Machine-learning estimates, not calculations

Crystal; Method; Remark; Work of separation per unit area [J/m²]
hexagonal Re(0001) on cubic GaAs(100); surrogate r2SCAN+rVV10; this method failed a lab check: work of separation; 2.9
I4/mmm In(110) on P6/mmm VB2(10-12); surrogate r2SCAN+rVV10; -; 2.5
monoclinic HfO2(10-1) on trigonal CaZn2As2(10-11); surrogate r2SCAN+rVV10; -; 1
tetragonal TiH2(101) on rhombohedral Ti8C5(01-12); surrogate r2SCAN+rVV10; -; 2.5